Neural-network predictions for materials that may not exist (not simulated directly)

At the ML-r2SCAN+rVV10 with HSE06 band edges level, a TiO2(100) (P4_2/mnm)/orthorhombic SiS2(010) stack shows a valence offset (film less substrate) of -1.35 eV.

According to ML-r²SCAN, tetragonal Y2AuPt4Zr3 (P-4m2) has a formation energy of -1.07 eV per atom.

At the ML-r2SCAN+rVV10 with HSE06 band edges level, antimonene monolayer contacted by CoSi2(110) (remark: this method failed a lab check) shows an electron barrier of 0.84 eV.

According to ML-HSE, Mn3VZn2WS10 (P1) has a predicted band gap of 0.83 eV.

According to ML-r²SCAN, a-SiO2/TeO_x/a-HfO2 (remark: a learned potential made the glass; this method failed a lab check; the HfO2 is largely crystalline) has a threshold shift of -0.913 V.

According to ML-r2SCAN+rVV10, monoclinic calcium monoaluminate(30-1) surface (C2) (from the bulk band edges) has an ionization energy of 7.28 eV.

At the ML-r²SCAN level, gamma-lithium orthophosphate shows a static dielectric constant of 5.36.

According to ML-GGA-PBEsol, hexagonal Ti2GeO(0001) surface (P6_3/mmc) has a surface energy of 1.59 J/m².

At the ML-r²SCAN level, Zr3GeWO12 (P4/n) (remark: without LO-TO splitting) shows a highest zone-center phonon of 940 cm⁻¹.

According to ML-r²SCAN, BaPd2Sn2 (P4/nmm) has a plasma frequency of 4.36 eV.

At the ML-HSE level, CsBiMnBr6 (I-42m) shows a predicted band gap of 3.95 eV.

According to ML-HSE, the N_O defect in monoclinic Ba2Tb(CO3)2Cl3 (P2) (remark: further charges may be stable; 4f levels left out) has a transition level above valence band (0/-1) of 2.63 eV.

According to an ML model of the study of a defect (r2SCAN, against HSE06's band edges), the Co_i defect in orthorhombic Ge2ON2 (Cmc2_1) (remark: further charges may be stable) has a defect's formation energy in mid-gap, under the growth that favours it of 1.82 eV.

At the ML-r2SCAN+rVV10 with HSE06 band edges level, a cubic AuZn(100) contact on trigonal AgScSe2(10-12) (remark: this method failed a lab check) shows an electron barrier of 0.56 eV.

According to ML-r²SCAN, the neutral V_N defect in monoclinic La4N2SeS2 (C2/m) (at the N-rich extreme) has a formation energy of 2.88 eV.

According to ML-r2SCAN+rVV10, the rhombohedral Ba3As2O8(0001)/cubic ZrO2(110) interface (remark: this method failed a lab check) has a work of separation of 1.04 J/m².

According to ML-r2SCAN and r2SCAN+rVV10, triclinic RbPdHBr6 (P-1) has an electronic permittivity of 5.34.

At the ML-r2SCAN+U level, YGa(PO4)2 (P-1) shows a shear modulus of 64 GPa.

According to ML-r²SCAN, triclinic Mg12Ga3Sb3Mo2N20 (P-1) has an electron effective mass of 1.15 electron masses.

At the ML-r²SCAN level, the interface between crystalline AuRu and amorphous Al2O3, with 4.5 interfacial O atoms per nm² (remark: a learned potential made the glass) shows a unrelaxed work of separation of 1.64 J/m².

At the ML-r²SCAN level, orthorhombic RbYF4 (Pnma) shows a formation energy of -3.92 eV per atom.

According to ML-r²SCAN, orthorhombic PdTiO4 (Cmmm) (300 K) has an isotopically pure lattice thermal conductivity of 18.3 W/(m K).

At the ML-r2SCAN+rVV10 with HSE06 band edges level, the V_S defect in tetragonal Be2CdS3 (P4/nmm) (at the defect's most favorable μ limit) (remark: further charges may be stable) shows a formation energy with Fermi level in mid gap of 1.34 eV.

At the ML-LDA level, the neutral V_Ga defect in hexagonal Au2GaC (P6_3/mmc) (at the Ga-rich extreme) shows a formation energy of 1.33 eV.